Surrogate-model predictions

With surrogate HSE06, we obtain for In on Ga's site next to Zr on Ga's site in wurtzite GaN a binding energy for all-neutral constituents of 0.02 eV.
With surrogate HSE06, we obtain for the nearest-neighbour configuration of an extra Fe atom between lattice sites and the Cl_i defect in silicon a stabilization energy of the pair in Cl_i(+1) + Fe_i(0) → Cl_i–Fe_i(+1) of 0.61 eV.
With surrogate HSE06, we obtain for the 1NN complex of a single Al interstitial with As substituting for N in 2H-AlN a fixed-charge binding energy (q = +1) of 0.71 eV.
With ML-HSE06, we obtain for Li in place of one Hf atom next to Se replacing an O atom in monoclinic HfO2 (space group P21/c) a binding energy (positive if they attract) (Li_Hf(-3) + Se_O(0) → Li_Hf–Se_O(-3)) of 1.13 eV.
With estimated HSE06, we obtain for W on Al's site next to interstitial Na in θ-Al2O3 an association energy for W_Al(+2) + Na_i(+1) → W_Al–Na_i(+3) of -0.91 eV.
Calculations on N substituting for C paired with a Li interstitial in 3C-SiC with ML-estimated HSE06 yield a binding energy with the Fermi level at the valence band's top of -0.56 eV.
Calculations on substitutional N on the O site immediately neighbouring one Cd atom in place of a host Ga atom in beta-Ga2O3 (space group C2/m) with surrogate HSE06 yield a Fermi-level-dependent binding energy at the host's own trapped hole's level of 0.96 eV.